Neural-network predictions for known or invented materials (not calculations)

We ran an ML model of a dielectric-dependent hybrid+SOC on the β-Al1.5Ga0.5O3/β-B1.25Sc0.25Ga0.5O3 heterojunction (substrate: β-Al0.25Ga1.75O3(010)) (remark: this method failed a lab check) and found that its hole barrier from the first layer into the second is -0.25 eV.
When the NaSbO3/CaHfO3 heterojunction (substrate: PbTiO3(001)) is calculated with an ML model of a dielectric-dependent hybrid+SOC (remark: this method failed a lab check), the hole barrier from the first layer into the second is -0.47 eV.
We ran an ML model of a dielectric-dependent hybrid+SOC on the β-Al0.75Ga1.25O3/β-Al1.5In0.25Ga0.25O3 heterojunction (substrate: β-Al0.5Ga1.5O3(−201)) (remark: this method failed a lab check) and found that its hole barrier from the first layer into the second is 0.03 eV.
We ran an ML model of a dielectric-dependent hybrid+SOC on the Ba0.5Pb0.5HfO3/PbSnO3 heterojunction (substrate: SrHfO3(001)) (remark: this method failed a lab check) and found that its hole barrier from the first layer into the second is 0.01 eV.
We ran an ML model of a dielectric-dependent hybrid+SOC on the KNbO3/Ba0.5Pb0.5TiO3 heterojunction (substrate: SrTiO3(001)) (remark: this method failed a lab check) and found that its hole barrier from the first layer into the second is -1.03 eV.
We ran an ML model of a dielectric-dependent hybrid+SOC on the Ba0.5Sr0.5Zr0.25Sn0.75O3/PbSnO3 heterojunction (substrate: SrSnO3(001)) (remark: this method failed a lab check) and found that its hole barrier from the first layer into the second is -1.12 eV.
We ran an ML model of a dielectric-dependent hybrid+SOC on the NaSbO3/NaTaO3 heterojunction (substrate: LaScO3(001)) (remark: this method failed a lab check) and found that its hole barrier from the first layer into the second is -0.32 eV.
When the β-Al1.25In0.5Ga0.25O3/β-Ga2O3 heterojunction (substrate: β-Al0.25In0.5Ga1.25O3(010)) is calculated with an ML model of a dielectric-dependent hybrid+SOC (remark: this method failed a lab check), the hole barrier from the first layer into the second is -0.20 eV.
We ran an ML model of a dielectric-dependent hybrid+SOC on the β-Al0.75Ga1.25O3/β-AlIn0.5Ga0.5O3 heterojunction (substrate: β-Ga2O3(−201)) (remark: this method failed a lab check) and found that its hole barrier from the first layer into the second is -0.35 eV.
When the La0.5Bi0.5Ga0.5In0.5O3/CaSnO3 heterojunction (substrate: KNbO3(001)) is calculated with an ML model of a dielectric-dependent hybrid+SOC (remark: this method failed a lab check), the hole barrier from the first layer into the second is 1.52 eV.
We ran an ML model of a dielectric-dependent hybrid+SOC on the BiAlO3/KTaO3 heterojunction (substrate: KTaO3(001)) (remark: this method failed a lab check) and found that its hole barrier from the first layer into the second is 0.63 eV.
When the SrSn0.25Ti0.75O3/Ba0.5Pb0.5TiO3 heterojunction (substrate: SrTiO3(001)) is calculated with an ML model of a dielectric-dependent hybrid+SOC (remark: this method failed a lab check), the hole barrier from the first layer into the second is -1.11 eV.